Predictions of a model fitted to DFT for known or invented materials.

## Sr2LaAgO4 (P2/m), neutral missing silver atom (v_Ag), Ag-rich
ML-r²SCAN+rVV10 results
defect formation energy: 1.6 eV

## FrPaBr6 (R-3m)
ML-r²SCAN+rVV10 results
hole mass: 1.8 m_e

## Cu6Sn6Ge5 (P3), (2-1-11)-oriented surface
ML-DFT (r2SCAN) results
work function: 4.4 eV

## amorphous Fe82B10Si8
ML-DFT (r2SCAN) results
remark: a learned potential made the glass
formation energy: 0.0 eV/atom

## AgInBr4 (P-42c)
ML-r²SCAN+rVV10 results
hole mass: 2.6 m_e

## MgPb2S5 (Pbcn)
ML-DFT (r2SCAN) results
electronic permittivity: 9

## a-Al-Mg-Si-O (cation ratio Al:Mg:Si = 54:24:22)
ML-r²SCAN+rVV10 results
remark: a learned potential made the glass
Young's modulus: 121 GPa

## film of I4/mmm TiAl3(101) on Pnma PtGe(011)
ML-r²SCAN+rVV10 results
remark: this method failed a lab check
work of separation: 2.9 J/m²

## rock salt-type BaO(001)–Ag(111) interface
ML-r²SCAN+rVV10 with HSE06 band edges results
electron barrier: 2.1 eV

## Cu2AlTe2 (P-31m)
ML-r²SCAN+rVV10 results
bulk modulus: 39 GPa

## junction between InxGa1−xAs (x = 0.9375) and HgxCd1−xSe (x = 0.0625), (001) orientation, at the in-plane lattice constant of InAs
ML-HSE06+SOC results
remark: this method failed a lab check
hole barrier from the first layer into the second: 0.7 eV

## Na2Pd(SeO4)2 (P-1), (111)-oriented surface, from the bulk band edges
ML-hybrid DFT (HSE06) results
ionization potential: 7.6 eV

## a-In-Nb-O (cation ratio In:Nb = 50:50)
ML-r²SCAN with HSE06's shift results
remark: a learned potential made the glass; this method failed a lab check
predicted Tauc gap: 4.0 eV

## Nb6C5 on Si(001)
ML-DFT (r2SCAN) results
interface energy: 1.3 J/m²

## BaIn2Sb2 (P21/m)
ML-hybrid DFT (HSE06) results
predicted band gap: 0.0 eV

## ZnBe3Te4 (P-43m)
ML-DFT (r2SCAN) results
electronic permittivity by r2SCAN: 7.1

## Ca3Sn3Mo2P9O36 (P21/m)
ML-r²SCAN+U and HSE06 results
static permittivity: 8

## Cs4(CN)I3 (Cm)
ML-r²SCANh results
electronic permittivity: 2.7

## Cd2Ba4(NH2)3F9 (P21), (010)-oriented surface
ML-DFT (r2SCAN) results
surface energy: 0.4 J/m²

## Rb2Ga2Co2F13 (I4/mmm)
ML-r²SCAN+U results
hole mass: 23 m_e

## Cmcm SnSe(010)/C2/c CaAl4O7(100)
ML-r²SCAN+rVV10 with HSE06 band edges results
valence offset (film less substrate): 3.3 eV

## Zr2RuO6 (Pmmn)
ML-r²SCAN+U results
mean linear thermal expansion at 300 K: 5 ppm/K

## ordered SrLi2Si0.4Ge0.6Te2.4S1.6 (I-42m)
ML-r²SCAN+rVV10 results
predicted band gap: 1.4 eV

## amorphous Si92Zr8 oxynitride with 30% N
ML-r²SCAN+rVV10 results
remark: a learned potential made the glass
formation energy: -2.3 eV/atom

## amorphous zirconium-germanium-antimony (13 at.% Zr, 36 at.% Ge and 51 at.% Sb)
ML-DFT (r2SCAN) results
remark: a learned potential made the glass
static dielectric constant: 29

## Sr(MoH)Br·4H2O (P-1)
ML-r²SCAN+rVV10 results
hole mass: 17 m_e

## ordered DySb0.25As0.75 (P-43m), Dy_i diffusion, path: the easiest
ML-r²SCAN+rVV10 on a learned potential's paths results
migration barrier: 1.5 eV

## film of P4/mmm TiAlN2(001) [rock salt (100)] on P-3m1 Ni2In3(0001)
ML-r²SCAN+rVV10 results
remark: this method failed a lab check
work of separation: 1.8 J/m²

## LiAgZn2F6 (C2/c)
ML-DFT (r2SCAN) results
electronic permittivity: 2.4

## LaCdAl (C2/m)
ML-DFT (r2SCAN) results
bulk modulus: 59 GPa

## SrMn2F6 (P-31m), (10-11) surface, from the bulk band edges
ML-r²SCAN+U results
ionization potential: 6.0 eV

## Zn2InNbN4 (Pmn21)
ML-DFT (r2SCAN) results
mean electron mass: 0.5 electron masses